A fitted model's guesses for real and hypothetical materials (not simulated directly).

[ML-r2SCAN+rVV10] LuSBr in bilayer form (remark: this method failed a lab check): work of separation = 0.220 J/m^2
[ML-r2SCAN+rVV10] CaCeBr6 in bilayer form (remark: this method failed a lab check): work of separation = 0.247 J/m^2
[ML-r2SCAN+rVV10] TaSI2 in bilayer form (remark: this method failed a lab check): work of separation = 0.251 J/m^2
[ML-r2SCAN+rVV10] Sb2TeS2 in bilayer form (remark: this method failed a lab check): work of separation = 0.298 J/m^2
[ML-r2SCAN+rVV10] SrAl2Se4 in bilayer form (remark: this method failed a lab check): work of separation = 0.262 J/m^2
[ML-r2SCAN+rVV10] Ga2Te5 in bilayer form (remark: this method failed a lab check): work of separation = 0.280 J/m^2
[ML-r2SCAN+rVV10] bilayer AgTe2Cl (remark: this method failed a lab check): work of separation = 0.370 J/m^2
[ML-r2SCAN+rVV10] VBr2 in bilayer form (remark: this method failed a lab check): work of separation = 0.205 J/m^2